# Approximate values from a learned model for possibly hypothetical materials (not calculations)

Compound	Symmetry	Functional	Remark	Estimated VBM–CBM gap [eV]
Sc4In5Al2	C2/m	ML-HSE06	-	0.00
F$_6$LiScSr	P312	ML-HSE06	-	9.58
Ac3CoO6	Pmc21	ML-HSE06	-	3.09
KGa(SO4)2	C2/m	ML-DD-r²SCANH with spin-orbit coupling	-	9.59
SrZn(CO3)F2	P63/m	ML-GW (G0W0 from r²SCAN)	-	8.75
O$_4$WZn	C2/c	ML-HSE06	-	4.69
As$_2$BaGePd$_4$	P4/mmm	ML-HSE06	-	0.00
Rb2LiScCl6	Fm-3m	ML-HSE06	-	5.34
ordered Cd$_{0.5}$Mg$_{0.5}$Se	P$\bar{4}$m2	ML-GW (G0W0 from r²SCAN)	-	3.09
Cl$_5$Cs$_2$FZr	I4mm	ML-HSE06	-	4.93
F$_6$InMo	Fm$\bar{3}$m	ML-HSE06	-	3.17
CdN$_2$Na$_2$Yb	Pmc2$_1$	ML-HSE06	-	0.10
Ba$_2$FGa$_6$Na$_3$O$_{12}$	P6$_3$/m	ML-HSE06	-	4.88
Ac$_2$InO$_6$V	C2/m	ML-HSE06	-	3.00
BiGa$_{16}$Pb$_3$Si$_{12}$	I$\bar{4}$	ML-HSE06	-	0.00
OS$_2$Sm$_2$	P2$_1$/c	ML-DD-r²SCANH with spin-orbit coupling	4f levels left out	3.87